# Surrogate-model predictions for real and hypothetical materials

Lu21Nb2In3O41 [Pc] by ML-HSE06 => estimated band gap Eg 4.5 eV
UBr3F [P-1, #2] by ML-HSE06 => estimated band gap Eg 2.8 eV
BaDyScS4 [P21/m, #11] by ML-HSE06 (remark: 4f levels left out) => estimated band gap Eg 2.2 eV
Ce4Mn4O11 [Pm, #6] by ML-HSE06 => estimated band gap Eg 1.5 eV
Mg3MoN4 [Pmn21] by ML-G0W0 with spin-orbit coupling => estimated band gap Eg 4.8 eV
Ba5NiSc2W2O15 [R-3m, #166] by ML-HSE06 => estimated band gap Eg 4.1 eV
Mg2ZnTeO6 [P21/c, #14] by ML-HSE06 => estimated band gap Eg 4.2 eV
Cs2O [P-3m1] by ML-HSE06 => estimated band gap Eg 2.1 eV